Estimates for ideal, clean interfaces

{"formula": "orthorhombic SrSn(010) deposited on rhombohedral Sb(0001)", "xc": "ML-r²SCAN+rVV10", "ideal work of separation (W_sep) [J/m^2]": 0.67}
{"formula": "tetragonal CoGa3(001) deposited on tetragonal TiAlN2(001) [rock salt (100)]", "xc": "ML-r²SCAN+rVV10", "ideal work of separation (W_sep) [J/m^2]": 2.43}
{"formula": "orthorhombic YGe3(010) deposited on rhombohedral LaCuO3(01-12)", "xc": "ML-r²SCAN+rVV10", "ideal work of separation (W_sep) [J/m^2]": 6.65}
{"formula": "W(100) [Im-3m] deposited on tetragonal ZnF2(100)", "xc": "ML-r²SCAN+rVV10", "remark": "this method failed a lab check: work of separation", "ideal work of separation (W_sep) [J/m^2]": 2.27}
{"formula": "orthorhombic YGe3(010) deposited on tetragonal ZrO2(001)", "xc": "ML-r²SCAN+rVV10", "remark": "this method failed a lab check: work of separation", "ideal work of separation (W_sep) [J/m^2]": 1.54}
{"formula": "R3m Sb2TeSe2(0001) on C2/m Ca3V2O8(100)", "xc": "ML-r²SCAN+rVV10", "ideal work of separation (W_sep) [J/m^2]": 0.32}
{"formula": "cubic SrHg(110) deposited on cubic CdTe(100)", "xc": "ML-r²SCAN+rVV10", "remark": "this method failed a lab check: work of separation", "ideal work of separation (W_sep) [J/m^2]": 1.02}
{"formula": "P63mc MoN(10-10) on Pm-3m RbGeI3(110)", "xc": "ML-r²SCAN+rVV10", "remark": "this method failed a lab check: work of separation", "ideal work of separation (W_sep) [J/m^2]": 1.02}
{"formula": "cubic Pt(100) deposited on cubic LaPb3(110)", "xc": "ML-r²SCAN+rVV10", "ideal work of separation (W_sep) [J/m^2]": 3.42}
{"formula": "orthorhombic V2C(110) deposited on orthorhombic Li2PdO2(011)", "xc": "ML-r²SCAN+rVV10", "remark": "this method failed a lab check: work of separation", "ideal work of separation (W_sep) [J/m^2]": 2.48}
{"formula": "monoclinic ZnSiO3(110) deposited on orthorhombic RuSb2(101)", "xc": "ML-r²SCAN+rVV10", "ideal work of separation (W_sep) [J/m^2]": 0.89}
{"formula": "orthorhombic ScGe(010) deposited on orthorhombic Bi2O2S(110)", "xc": "ML-r²SCAN+rVV10", "remark": "this method failed a lab check: work of separation", "ideal work of separation (W_sep) [J/m^2]": 1.69}